Output of a DFT surrogate for real and hypothetical materials.

Calculations on orthorhombic ScSiF7 (space group #74) with ML-r2SCAN+U and HSE06 yield a static relative permittivity of 5.65. With ML-r2SCAN+rVV10, we obtain for hexagonal GdUH2I4 (space group #187) an average electron effective mass of 4.3 mₑ. With ML-r2SCAN on a learned potential's paths, we obtain for Mg migration by the vacancy mechanism in Mg2Cu3O5 (space group Cmmm) (charge: 2, path: the easiest) a migration barrier E_m of 1.45 eV. With ML-r²SCAN, we obtain for MnPtCuAl (space group F-43m) an estimated E_gap of 0.00 eV. Calculations on hexagonal beryllium titanium nitride (Be2TiN2) (space group #194) with ML-HSE yield an estimated E_gap of 1.22 eV. Calculations on the cubic Y-Cr-Al compound YCr2Al20(311) surface (space group #227) with ML-r²SCAN yield a surface energy γ of 1.16 J m-2. With ML-r2SCAN+U, we obtain for NiInAlO4 (space group Imma) a shear modulus G of 81 GPa. Calculations on monoclinic tin rhodium tungsten oxide (Sn5Rh4W4O22) (space group #5) with ML-r2SCAN+U and HSE06 yield an electronic part of the relative permittivity (ε_el) of 6.51. With ML-r²SCAN, we obtain for the (101) surface of RbScSiO4 (space group Pnma) an ionisation energy of 4.51 eV. With ML-r²SCAN, we obtain for RbGa4Mo3Re4O27 (space group Pmc21) a compression modulus of 79 GPa. With ML-r²SCAN, we obtain for WB2 in contact with 6H-SiC(0001) a γ_int of 1.37 J m-2. Calculations on orthorhombic rubidium gallium telluride (RbGa3Te4) (space group #55) with ML-r2SCAN+rVV10 yield a hole eff. mass of 0.69 mₑ. Calculations on triclinic Fe10H10ScMo6O5 (space group #2) with ML-r2SCAN+rVV10 yield an estimated E_gap of 0.00 eV. With ML-HSE06 + spin-orbit coupling, we obtain for the AlPSb (18.75% Sb)–InGaP (50% In) heterointerface, pseudomorphic on In0.125Al0.875As(001) (remark: this method failed a lab check) a conduction band lineup (In0.5Ga0.5P measured from AlP0.8125Sb0.1875) of 0.31 eV. With ML-r2SCAN+U, we obtain for triclinic LaY2GaCo2O8 (space group #1) an E_f of -2.81 eV/atom. With ML-HSEsol, we obtain for orthorhombic barium indium telluride (BaIn2Te4) (space group #62) an E_f of -0.89 eV/atom. Calculations on monoclinic Mg2InPN4 (space group #7) with ML-r²SCAN yield an estimated E_gap of 2.76 eV. Calculations on triclinic barium palladium aluminum oxide (Ba7PdAl16O32) (space group #1) with ML-r²SCAN yield a hole eff. mass of 22.5 mₑ. Calculations on the (201) facet of monoclinic strontium magnesium oxide (SrMg5O6) (space group #12) (from the bulk band edges) with ML-r²SCAN yield an ionisation energy of 4.51 eV. With ML-r²SCAN, we obtain for CaZnSi2N4 (space group P-1) an average electron effective mass of 0.42 mₑ. With ML-r2SCAN with HSE06 band edges, we obtain for TaSn2 in contact with AlP(001) (remark: this method failed a lab check) a Schottky barrier height for electrons of 0.77 eV. With ML-r2SCAN+rVV10, we obtain for amorphous zinc magnesium aluminum oxide (Zn0.7Mg0.17Al0.13O1.065) (remark: a learned potential made the glass) an E of 97 GPa. Calculations on the AlGaAs (12.5% Al)–Ge heterointerface, pseudomorphic on Al0.8125Ga0.1875As(001) with ML-HSE06 + spin-orbit coupling (remark: this method failed a lab check) yield a conduction band lineup (Ge measured from Al0.125Ga0.875As) of -0.06 eV. With ML-r²SCAN, we obtain for SrGdB5O10 (space group P42/mmc) (remark: without LO-TO splitting) a highest-frequency Γ mode without LO–TO splitting of 1490 1/cm.